## N₂O₅ (nitric anhydride) (space group P6₃/mmc, No. 194)
ML-r2SCAN results
electron effective mass: 5.8 m_e